Surrogate-model predictions

Within ML-predicted hybrid DFT (HSE06), a nearest-neighbor Li_{i}–C_{Hf} pair in m-hafnia (remark: shallow levels aren't counted) is found to have a transition level below conduction band (+3/+2) of 5.52 eV.
Hf on Zn's site next to interstitial H in wurtzite ZnO (P63mc) was studied in ML-predicted hybrid DFT (HSE06), where its binding energy (positive if they attract) (between neutral defects) equals -0.4 eV.
Within ML-estimated hybrid DFT (HSE06), Sn on Ga's site next to Ta on Ga's site in wurtzite GaN (P63mc) is found to have a binding energy (positive if they attract) (Sn_Ga(+1) + Ta_Ga(+1) → Sn_Ga–Ta_Ga(+2)) of -0.37 eV.
C on N's site next to interstitial Fe in β-Si3N4 (P63/m) was studied in ML-hybrid DFT (HSE06) (remark: shallow levels aren't counted), where its transition level above valence band (+1/0) equals 2.02 eV.